At the ML-r2SCAN+rVV10 level, monolayer GaS on AuIn2(111) shows an unrelaxed work of adhesion of 0.3 J/m2. At the ML-r2SCAN level, the YCu5–cadmium telluride (110) interface shows an interfacial energy of 0.1 J/m2. According to ML-r2SCAN+U, Ni5O4(AsO4)2 (C2, No. 5) has a hole effective mass of 7 mₑ. According to ML-HSE06, the (102) surface of MgHgCa2Te4 (I-42m) (from the bulk band edges) has an ionisation energy of 5.9 eV. According to ML-r2SCAN+U, AgTiVO5 (C2/c, No. 15) has an electron effective mass of 1.2 mₑ. At the ML-r2SCAN+U level, the (100) facet of Sr6HfSn5O16 (Ibam, No. 72) (from the bulk band edges) shows an ionisation energy of 3.9 eV. According to ML-r2SCAN, a-Zr–Ni–B (74 at.% Zr, 7 at.% Ni and 19 at.% B) (remark: a learned potential made the glass) has a volumetric mass density of 6.4 g/cm3. According to ML-r2SCAN, Na6Au2Zn (R-3m) has a heat of formation of -0.2 eV per atom.